These calculated values have been blurred a little, so none is exact

Task: estimate the approximate HSE06 result for a nearest-neighbor Sb_Si–V_Si pair in Si.
Answer: pairing energy (> 0 is attractive) for neutral pair from neutral constituents 1.95 eV

Q: What does approximate HSE06 give for a nearest-neighbor La_Hf–Zr_Hf pair in ferroelectric orthorhombic HfO2?
A: The pairing energy (> 0 is attractive) for neutral pair from neutral constituents is 0.89 eV.

Task: estimate the approximate HSE06 result for a nearest-neighbor Al_Ga–V_Ga pair in GaN.
Answer: pairing energy (> 0 is attractive) for Al_Ga⁰ + V_Ga⁺¹ ⇌ (Al_Ga–V_Ga)⁺¹ 0.19 eV

Task: estimate the approximate HSE06 result for a nearest-neighbor N_i–O_i pair in 4H-SiC (remark: N_i–O_i can rearrange into a lower defect; the host may rearrange around N_i–O_i(+1); N_i can rearrange into a lower defect).
Answer: pairing energy (> 0 is attractive) for N_i⁺¹ + O_i⁰ ⇌ (N_i–O_i)⁺¹ 1.96 eV